Values estimated by a neural network for real and hypothetical materials

According to ML-DFT (r2SCAN), HfSn2O6 [Pnnm, no. 58] has an effective mass of a hole (m*_h) of 2.14 m_0. According to ML-DFT (r2SCAN), the (10-10) surface of InGaAg2F8 [P63mc] (from the bulk band edges) has a VBM depth below vacuum of 7.04 eV. According to ML-DFT (r2SCAN), Nb6AlSn [I4mm, no. 107] has a plasma frequency of 3.48 eV. At the ML-DFT (r2SCAN) level, Sc4PbSe2 [Cmcm, no. 63] shows a predicted band gap of 0.00 eV. According to ML-r2SCAN+rVV10, SrYSi4N7 [P63mc, no. 186] has a predicted band gap of 3.42 eV. According to ML-DFT (r2SCAN), AcNdCd6O9 [P1, no. 1] has a CBM effective mass of 0.262 m_0. At the ML-r2SCAN+D3 level, Ge26Si34Te40 glass (remark: a learned potential made the glass) shows an energy of formation of 0.06 eV per atom. According to ML-r2SCAN with HSE06's shift, 53.3Al2O3-33.3SiO2-13.3B2O3 glass (mol%) (remark: a learned potential made the glass; this method failed a lab check) has a predicted optical band gap (Tauc) of 6.18 eV. At the ML-r2SCAN+rVV10 level, amorphous Si49As17Ge34 (remark: a learned potential made the glass) shows a formation energy E_f of 0.13 eV per atom. According to ML-r2SCAN+rVV10 with HSE06 band edges, R-3c Al2O3(01-12) on Pnma LaInO3(110) has an E_v(film) - E_v(substrate) of -0.63 eV. At the ML-r2SCAN with HSE06 band edges level, a Zr3Si2 contact to 4H-SiC(0001) (remark: this method failed a lab check) shows a Schottky barrier to the conduction band of 0.97 eV. According to ML-DFT (r2SCAN), Cr4Cu2SnGe3S14 [P21/m, no. 11] (calculated at 300 K) has a lattice thermal conductivity without isotope scattering of 5.0 W m⁻¹ K⁻¹. According to ML-hybrid DFT (HSE06), Li2WO4(001) surface [Pnma, no. 62] (from the bulk band edges) has a VBM depth below vacuum of 8.62 eV. At the ML-DFT (r2SCAN) level, 91.3TiO2-8.7Al2O3 glass (mol%) (remark: a learned potential made the glass) shows an ε(0) of 26.8. At the ML-DFT (r2SCAN) level, a SrSi contact to GaAs(001) shows an interface energy of -0.66 J/m². According to ML-DFT (r2SCAN), DyGeSi [P63/mmc, no. 194] has an unscreened plasma frequency ω_p from the r²SCAN functional of 6.01 eV. At the ML-DFT (r2SCAN) level, the (010) surface of LaV15AgC10 [Cmmm] shows a specific surface energy of 1.36 J/m². At the ML-DFT (r2SCAN) level, Zn2Y2O5 [P-1] shows a predicted band gap of 3.00 eV. According to an ML model of a learned potential, 43.8TiO2-37.9SiO2-10.1La2O3-8.3Sc2O3 glass (mol%) has a mass density of 4.01 g cm⁻³. At the ML model of a dielectric-dependent hybrid+SOC level, the SrHfO3/AgNbO3 heterojunction, pseudomorphic on LaAlO3(001) (remark: this method failed a lab check) shows an E_v(first layer) - E_v(second layer) of -1.35 eV. According to ML-DFT (r2SCAN), Si93C7 glass (ρ = 2.326 g/cm³) (remark: a learned potential made the glass) has an ε(0) of 17.3. According to ML-DFT (r2SCAN), Y3Si5 on BP(110) has an interface energy of 0.82 J/m². At the ML-DFT (r2SCAN) level, Sc4Se3SCl4 [P2/c, no. 13] (calculated at 300 K) shows a lattice thermal conductivity without isotope scattering of 2.89 W m⁻¹ K⁻¹. According to ML-DFT (r2SCAN), an isolated W impurity in body-centered cubic Ti has a solution energy E_sol (elemental solute reference) of 0.53 eV. According to ML-DFT (r2SCAN), Re3Lu on amorphous ZrO2 (remark: a learned potential made the glass; this method failed a lab check) has an eWF of 3.66 eV. According to ML-r2SCAN+rVV10, a rock-salt KF(100)/rhombohedral Tl2O(0001) stack (remark: this method failed a lab check) has a work of separation W_sep of 0.21 J/m². According to ML-r2SCAN, from the Fermi surface, ErCoAl4Ge2 [R-3m] has a ⟨ħω_p⟩ of 3.32 eV. At the ML-r2SCAN+rVV10 with HSE06 band edges level, Ia-3 Lu2O3(100) on R-3c Cr2O3(0001) shows an E_v(film) - E_v(substrate) of -0.40 eV. At the ML-DFT (r2SCAN) level, Si0.74Y0.21Ti0.05O1.45N0.297 glass (remark: a learned potential made the glass) shows a predicted band gap including tail states of 2.85 eV. According to ML-DFT (r2SCAN), TiMo3 [P4/mmm, no. 123] (remark: without LO-TO splitting) has a highest optical phonon frequency at Γ of 301 cm^-1. According to ML-r2SCAN+rVV10, Yb3InSn3 [C2/m, no. 12] has a compression modulus of 51.6 GPa. According to ML-r2SCAN+rVV10, a cubic SrHg(111)/cubic AgCl(100) stack, lattice match 4 (remark: this method failed a lab check) has a work of separation W_sep of 1.46 J/m².